| Formula | Symmetry | System | Method | Result |
|---|---|---|---|---|
| SrMn2PtS6 | R3m, rhombohedral | - | ML-DFT-r2SCAN | ΔE_f -0.97 eV atom⁻¹ |
| Hf3TaGa2N2 | P3m1 | neutral Ga vacancy, Ga-rich | ML-DFT-r2SCAN | E_form 2.51 eV |
| (10-1)-oriented RaAs2O6 surface | C2, monoclinic | - | ML-r2SCAN+U | surface formation energy 0.51 J/m^2 |
| ZnSn2Hg3Se8 | P21/c | - | ML-r2SCAN and r2SCAN+rVV10 | static dielectric constant 14.9 |